Approximate values: calculated results with some random noise added.

In this work, the conduction-band edge of KNbO3 above that of SrTiO3 for the SrTiO3/KNbO3 heterojunction (substrate: SrTiO3(001)) (remark: this method failed a lab check: barrier for electrons) at the approximate dielectric-dependent hybrid + SOC level is about -0.81 eV.
The approximate HSE06 + SOC functional places the valence-band edge of In0.4375Ga0.5625P above that of Al0.3125Ga0.6875As for the InxGa1−xP (x = 0.4375)/AlxGa1−xAs (x = 0.3125) heterojunction (substrate: GaAs(001)) at about -0.31 eV.
The table lists the approximate DFT-HSE06 migration energy barrier along the [1 0 0] direction for interstitial Br diffusion in polar orthorhombic hafnium oxide (q = +1) as 1.03 eV.
Property: transition level ε(-/2-) measured from the VBM; system: Al incorporated on the Zr sublattice next to Si incorporated on the Hf sublattice (Al_Zr–Si_Hf) in HZO (Pc, No. 7, ordered alloy) (remark: some electrons of Al_Zr–Si_Hf(-2) may be the host's own); approximate DFT-r2SCAN value: about 4.55 eV.
System: interstitial Na diffusion in bixbyite indium oxide (q = +1); functional: approximate DFT-r2SCAN; three-dimensional migration energy: 1.31 eV.
Approximate r²SCAN+rVV10 work of separation (WoS) for the TiN(001)–NbB(010) interface: 3.28 J/m².
The approximate DFT-HSE06 value of the three-dimensional migration energy for interstitial Cu diffusion in monoclinic zirconia (q = +2, unpaired electrons: 1) is 2.9 eV.
For a system consisting of B incorporated on the Ga sublattice next to C incorporated on the N sublattice (B_Ga–C_N) in α-gallium nitride, the approximate DFT-r2SCAN ΔE relative to the closest pair (lowest found, q = -1, d = 3.73 Å) is about 0.3 eV.
The predicted electron barrier height for an Ag contact to ZnSe(001) (remark: this method failed a lab check: a barrier's change between two contacts on one III–V crystal; this method failed a lab check: a barrier's change between two nitrides or other such compounds on Si or Ge), using approximate r²SCAN with HSE06 band edges, is 1.33 eV.
At the approximate DFT-r2SCAN level, the upper bound for the barrier height of long-range 3-D migration for interstitial Mn diffusion in zircon-type hafnium silicate (q = +3, unpaired electrons: 4) is 1.25 eV.
